Estimates for ideal, clean interfaces

Formula & Theory & Work of separation [J/m2] \\
\hline
InBi(001) on NbAs$_2$(001) & surrogate r2SCAN+rVV10 & 1.54 \\
orthorhombic BiVO$_4$(010) on ZnPdF$_6$(01-12) & surrogate r2SCAN+rVV10 & 0.71 \\